trigonal SrZn2P2 (0001)/wurtz-stannite Cu2CdSiS4 (110) interface
functional: ML-r²SCAN+rVV10 with HSE06 band edges
valence band offset of SrZn2P2 with respect to Cu2CdSiS4: 0.62 eV

cubic Si (111)/orthorhombic Y3TaO7 (100) interface
functional: ML-r²SCAN+rVV10 with HSE06 band edges
valence band offset of Si with respect to Y3TaO7: 3.04 eV

P-4m2 HgCdTe2(100) [zincblende (110)] on Fm-3m PbS(100)
functional: ML-r²SCAN+rVV10 with HSE06 band edges
valence band offset of HgCdTe2 with respect to PbS: -0.15 eV

orthorhombic Rb2PtS2 (001)/orthorhombic MoO3 (100) interface
functional: ML-r²SCAN+rVV10 with HSE06 band edges
valence band offset of Rb2PtS2 with respect to MoO3: 2.42 eV

orthorhombic SrBi2Ta2O9 (100)/chalcopyrite MgGeAs2 (110) interface
functional: ML-r²SCAN+rVV10 with HSE06 band edges
valence band offset of SrBi2Ta2O9 with respect to MgGeAs2: -2.74 eV

P3m1 CuScS2(11-20) on R-3m Bi2Te3(0001)
functional: ML-r²SCAN+rVV10 with HSE06 band edges
valence band offset of CuScS2 with respect to Bi2Te3: 0.27 eV

cubic ZnS (111)B/hexagonal WSe2 (0001) interface, lattice match 2
functional: ML-r²SCAN+rVV10 with HSE06 band edges
valence band offset of ZnS with respect to WSe2: -0.35 eV

rhombohedral RbLaO2 (0001)/6H SiC (0001)B interface, lattice match 2
functional: ML-r²SCAN+rVV10 with HSE06 band edges
valence band offset of RbLaO2 with respect to SiC: 0.93 eV

cubic PbTe (100)/tetragonal AgTaF6 (001) interface
functional: ML-r²SCAN+rVV10 with HSE06 band edges
valence band offset of PbTe with respect to AgTaF6: 2.86 eV

trigonal CaMg2As2 (0001)/orthorhombic BaTiO3 (010) interface
functional: ML-r²SCAN+rVV10 with HSE06 band edges
valence band offset of CaMg2As2 with respect to BaTiO3: 3.31 eV

cubic Na2S (110)/orthorhombic BaGeO3 (001) interface
functional: ML-r²SCAN+rVV10 with HSE06 band edges
valence band offset of Na2S with respect to BaGeO3: 1.89 eV

cubic RbF (100)/orthorhombic InBr (010) interface
functional: ML-r²SCAN+rVV10 with HSE06 band edges
valence band offset of RbF with respect to InBr: -3.78 eV

Fm-3m Na2Te(111) on I-42m NiSi3P4(101)
functional: ML-r²SCAN+rVV10 with HSE06 band edges
valence band offset of Na2Te with respect to NiSi3P4: -0.72 eV

hexagonal AlN (10-10)/tetragonal ScVO4 (110) interface
functional: ML-r²SCAN+rVV10 with HSE06 band edges
valence band offset of AlN with respect to ScVO4: 1.89 eV

tetragonal AgLaOS (001)/cubic ZrO2 (111) interface
functional: ML-r²SCAN+rVV10 with HSE06 band edges
valence band offset of AgLaOS with respect to ZrO2: 3.49 eV

Fm-3m HgF2(100) on Pnma SnSe(100), fit 2
functional: ML-r²SCAN+rVV10 with HSE06 band edges
valence band offset of HgF2 with respect to SnSe: -2.19 eV

I4/mmm RbAgO(110) on R-3m GeSb2Te4(0001)
functional: ML-r²SCAN+rVV10 with HSE06 band edges
valence band offset of RbAgO with respect to GeSb2Te4: -0.43 eV

monoclinic PbTi3O7 (100)/orthorhombic Zn2SnO4 (011) [spinel (111)] interface
functional: ML-r²SCAN+rVV10 with HSE06 band edges
valence band offset of PbTi3O7 with respect to Zn2SnO4: 0.37 eV

hexagonal MoS2 (0001)/MoSi2-type OsAl2 (001) interface
functional: ML-r²SCAN+rVV10 with HSE06 band edges
valence band offset of MoS2 with respect to OsAl2: -0.28 eV

I4/mcm CsN3(110) on P4/nmm Ba2OTe(001), fit 2
functional: ML-r²SCAN+rVV10 with HSE06 band edges
valence band offset of CsN3 with respect to Ba2OTe: -1.54 eV

R-3m B6As(10-11) on F-43m BeTe(110)
functional: ML-r²SCAN+rVV10 with HSE06 band edges
valence band offset of B6As with respect to BeTe: -0.75 eV

F-43m CdSe(110) on F-43m HgSe(110)
functional: ML-r²SCAN+rVV10 with HSE06 band edges
valence band offset of CdSe with respect to HgSe: -0.45 eV

cubic NaBr (100)/tetragonal CdSnAs2 (100) interface, lattice match 3
functional: ML-r²SCAN+rVV10 with HSE06 band edges
valence band offset of NaBr with respect to CdSnAs2: -2.37 eV

orthorhombic GdAlO3 (100)/tetragonal BaMoO4 (001) interface
functional: ML-r²SCAN+rVV10 with HSE06 band edges
remark: 4f levels left out
valence band offset of GdAlO3 with respect to BaMoO4: 1.13 eV